Estimates for ideal, clean interfaces

TbHg (100)/ThGe (100) stack
functional: estimated r2SCAN+rVV10
W<sub>sep</sub>: 2.06 J/m²

film of cerium (111) on hafnium germanate (001)
functional: estimated r2SCAN+rVV10
remark: this method failed a lab check: a work of adhesion's change between two substrates
W<sub>sep</sub>: 2.78 J/m²

VTc (111)/tantalum ditelluride (20-1) stack
functional: estimated r2SCAN+rVV10
W<sub>sep</sub>: 1.84 J/m²

LaMg<sub>2</sub> (111)/VTc (100) stack
functional: estimated r2SCAN+rVV10
W<sub>sep</sub>: 3.21 J/m²